Surrogate-model predictions

alpha-Al2O3, C_O substitutional defect with a single Ta atom replacing Al as its nearest neighbour
functional: estimated HSE06
remark: shallow levels aren't counted
ε(-1/-2) measured down from the conduction band edge: 1.09 eV

4H-SiC (P63mc), Zr on Si's site next to a vacancy of C
functional: surrogate HSE06
binding energy with pair and constituents neutral: 2.44 eV

wurtzite GaN (P63mc), Cd on Ga's site next to interstitial Mn
functional: estimated HSE06
remark: shallow levels aren't counted
transition level above valence band (0/-1): 2.9 eV

α-quartz SiO2, V_O-F_i pair
functional: ML-estimated HSE06
binding energy (attraction positive) for v_O(0) + F_i(-1) → v_O–F_i(-1): 0.49 eV

2H-WS2 (P63/mmc), Na occupying one W site next to a single N atom replacing S
functional: ML-estimated HSE06
remark: shallow levels aren't counted
depth of the -1/-2 level below the CBM: 0.8 eV

polar orthorhombic HfO2, B on Hf's site next to La on Hf's site
functional: ML-HSE06
fixed-charge binding energy (q = -4): 0.1 eV

alpha-SnO (P4/nmm), one Lu atom in place of a host Sn atom and one S atom in place of a host O atom on neighbouring sites
functional: surrogate HSE06
binding energy with pair and constituents neutral: 0.23 eV

cubic BAs (F-43m), Ba on B's site next to interstitial vanadium (V, which isn't a vacancy)
functional: ML-HSE06 hybrid DFT
binding energy for Ba<sub>B</sub><sup>×</sup> + vanadium<sub>i</sub><sup>•</sup> ⇌ (Ba<sub>B</sub>–vanadium<sub>i</sub>)<sup>•</sup> (positive if bound): 0.9 eV

cubic BN, Ge on B's site next to interstitial Co
functional: surrogate HSE06
binding energy of the complex formed via Ge_B(+1) + Co_i(0) → Ge_B–Co_i(+1): 0.6 eV

anatase (TiO2), Mn_Ti substitutional defect immediately neighbouring substitutional Te on the O site
functional: ML-estimated HSE06
remark: shallow levels aren't counted
+7/+6 transition level relative to the CBM (downward): 2.59 eV

Hf0.5Zr0.5O2 in hafnia's polar orthorhombic form, with Hf and Zr in alternate (001) planes, vacancy left by a missing Hf atom and Sr at a site normally held by Hf side by side
functional: ML-predicted HSE06
neutral complex dissociation energy: 1.74 eV

β-Ga2O3, In on Ga's site next to interstitial Cu
functional: ML-estimated HSE06
remark: shallow levels aren't counted
transition level above valence band (+2/+1): 1.87 eV

zinc-blende GaAs, interstitial F as a nearest neighbour of Be occupying one Ga site
functional: ML-predicted HSE06
Fermi-level-dependent binding energy at the valence band's top: 0.7 eV

2H-MoS2 (P63/mmc), molybdenum vacancy beside arsenic replacing a sulfur atom
functional: ML-predicted HSE06
energy released by the reaction As_S(-1) + v_Mo(-1) → As_S–v_Mo(-2): 0.9 eV

Ge (Fd-3m), Mn(i) with charge 0, diamond-cubic
functional: ML-estimated HSE06
migration barrier: 0.31 eV

Si2N2O (Cmc21), I atom at an interstitial site carrying total charge +3, orthorhombic
functional: ML-predicted HSE06
migration barrier: 1.24 eV